At the ML-r2SCAN meta-GGA level, RbNaBi₂Mo₄O₁₆ (No. 15) shows a r2SCAN band gap without spin-orbit coupling of 3.3 eV.
At the ML-r2SCAN meta-GGA level, RbCd₂GaTe₄ (No. 82) shows a r2SCAN band gap without spin-orbit coupling of 1.4 eV.
According to ML-r2SCAN meta-GGA, SbOF (No. 62) has a r2SCAN band gap without spin-orbit coupling of 3.6 eV.
According to ML-r2SCAN meta-GGA, ordered Rb₀.₅Na₀.₅Br (No. 166) has a r2SCAN band gap without spin-orbit coupling of 4.8 eV.
At the ML-r2SCAN meta-GGA level, C₁₂H₈As₈ (No. 2) shows a r2SCAN band gap without spin-orbit coupling of 1.7 eV.
According to ML-r2SCAN meta-GGA, Na₅LiF₆ (No. 12) has a r2SCAN band gap without spin-orbit coupling of 7.6 eV.
According to ML-r2SCAN meta-GGA, Lu₃SbO₇ (No. 63) has a r2SCAN band gap without spin-orbit coupling of 3.5 eV.
At the ML-r2SCAN meta-GGA level, HfZrAt₂N₂ (No. 129) shows a r2SCAN band gap without spin-orbit coupling of 1.1 eV.
According to ML-r2SCAN meta-GGA, WN₂ (No. 187) has a r2SCAN band gap without spin-orbit coupling of 1.1 eV.
At the ML-r2SCAN meta-GGA level, Sn₂(BiF₄)F₃ (No. 62) shows a r2SCAN band gap without spin-orbit coupling of 4.0 eV.
According to ML-r2SCAN meta-GGA, CuSi23O48 (P1) has a r2SCAN band gap without spin-orbit coupling of 0.9 eV.
At the ML-r2SCAN meta-GGA level, Rb2NaHoF6 (Fm-3m) (remark: 4f levels left out) shows a r2SCAN band gap without spin-orbit coupling of 7.6 eV.
According to ML-r2SCAN meta-GGA, K₂NaAgI₄ (No. 10) has a r2SCAN band gap without spin-orbit coupling of 3.4 eV.
According to ML-r2SCAN meta-GGA, RbNbSBr₄ (No. 5) has a r2SCAN band gap without spin-orbit coupling of 2.0 eV.
According to ML-r2SCAN meta-GGA, ordered CdTe₀.₇₅S₀.₂₅ (No. 25) has a r2SCAN band gap without spin-orbit coupling of 0.9 eV.
According to ML-r2SCAN meta-GGA, TiNbN₃ (No. 26) has a r2SCAN band gap without spin-orbit coupling of 0.8 eV.